Estimates, from a fitted model

# ML-estimated band gap energy [electronvolts]; ML-estimated melting temperature [K]; ML-estimated Young's modulus E [GPa]
Cs2TaAgSn3S10, 1.9 1043 33
CsNaO, 2.9 884 32
BaCd2N2, 1.0 1328 120
Sr3Li3Sn6SbP6, 0.62 1076 68
K2RbBiCl6, 3.3 796 19
Sc0.75Cr0.25GeTe3, 0.47 1106 44
Nd2HgTe4O12, 3.4 1220 67
Sn4H26Cl12O15, 4.9 434 20
Ba3Y2As4S16, 2.5 1143 41
OsI4, 0.9 617 21
Bi1.02Sb0.98Te2S, 0.28 900 49
Lu0.2Yb0.8In3S6, 1.4 1382 67
Gd1.1Sc0.9Se3, 1.2 1714 80
Zn0.12Cu0.88O (Fm-3m), 1.6 1354 80
Ho(CuO)3, 2.3 1526 80
Sr0.5Pb0.5V4O9 (P2/c), 0.9 1504 130
Cu6AsSe5I0.3Br0.7, 1.2 990 55
SrZnB2O5, 4.8 1339 90
KTbGe0.5Sn0.5S4, 2.8 1247 38
Cs6SeI4, 3.9 905 17
Cs2TeS4, 2.3 712 19
LiScAs2S7, 2.2 878 38
K3Rb6SmRe3Cl24, 2.0 776 19
Ca4Hf0.96Zr0.04N4, 2.2 1910 120
In0.25Rh0.75Sb2Se4Br, 1.1 888 37
Cs9GdTe6, 2.6 1058 14
MnAsSe, 1.3 1181 68
In0.29Ga0.71Sb0.1As0.9, 0.9 1200 90
NaLi2AlZnSi2, 0.75 993 64
Cs2NbZnAgS5, 2.6 1179 30
CoLa2S4, 1.5 1713 90
GaSb0.89Bi0.11 (F-43m), 0.41 866 76